Surrogate-model predictions for known or invented materials

We ran ML-r²SCAN on a CaY₄Si₃O₁₃(101̄0) slab (P6₃) (from the bulk band edges) and found that its ionization potential is 7.10 eV. We ran ML-HSE06 on the (100) surface of C6H7ClN2O3Pb (P21/c) (from the bulk band edges) and found that its ionization potential is 6.58 eV.